Estimates, from a fitted model

# ML-estimated static permittivity; ML-estimated thermal conductivity [W/m·K]; ML-estimated Youngs modulus [GPa]; ML-estimated Debye temperature [K]; ML-estimated electronic dielectric constant
RbAgTeO3 is 9.2 0.71 32.4 183 3.58
SnZr0.59Ti0.41O3 is 70 2.53 72 302 5.4
Ca0.6Ba0.4MnO3 is 35.9 2.28 186 497 5.9
Ba0.87Ge0.13Se is 12.7 0.97 54 202 5.4
F3RbSr is 7.1 2.37 55 295 1.96
Ir0.67Bi0.2Te1.8 is 24.6 2.48 122 225 20.6
KNbGe2Pb3Se10 is 34.1 0.443 34.5 161 9.0
Au2SeO2 is 9.8 1.95 40.5 157 7.4
FeK6NaO11Ti3 is 10.1 1.52 61 365 3.11
AlSi is 22.3 23.2 117 504 17.7
AlSeH14BrO11 [P2_1/c] is 5.1 1.23 29.8 343 2.37
Li2.7H0.3SbB0.059O4.089 is 10.0 2.72 117 505 3.02
BeAlGeSe4(SeH) is 8.4 2.40 51 253 5.7
Tb2Ru2O7 is 16.4 3.93 220 475 6.8
Ca8Mn3W3Se2O26 is 15.4 1.63 114 412 3.83
ErMn2TaO6 is 22.1 2.07 179 425 4.39